Estimates, from a fitted model

For each compound: ML-estimated hardness [GPa]; ML-estimated bulk modulus [GPa]; ML-estimated Debye temperature [K]
AlCu₀.₅Ni₀.₅ 4.35 137 458
Ti0.2Cr2.8 8.2 197 583
Mn₃N 9.3 149 484
NbHoTb₂O₇ 9.1 147 437
Hf₂YC₂ 9.6 155 421
EuGe₆ 3.57 64 276
NbBRh₃ 7.3 257 371
HoLa₂Si₂ 4.05 64 270
Si₄CoFeMnPd 9.4 185 504
ScRh₃B₀.₂₄C₀.₇₆ 5.8 224 393
Zr₀.₃₁Ti₀.₆₉B₂ 25.4 242 1078
Mn₂.₈₅Fe₀.₁₅Ge 5.4 90 391
Fe₂AlTe 4.07 75 277
SrMn₂O₆ (Pa3̄, No. 205) 6.5 107 436
Zn₇Tl₄ 1.05 48.5 135
SmB₇As₂O₁₅ 6.7 52 437
Au₅Bi 1.56 120 137
Bi₂Al₃Nb₃O₁₅ 8.2 132 464
Al₃B 4.12 102 546
Cu₁.₁Pt₀.₈₃Pd₀.₁₄Bi₀.₉₇S₀.₇₄O₂.₂₂ 2.67 88 230
Tl2FeS4 0.92 23.5 157
Sc₂As 5.7 91 408
Zr₀.₇Al₀.₃N (Fm3̄m, No. 225) 20.6 231 646
V₈Ge₃Se₂O₃₀ 5.9 56 403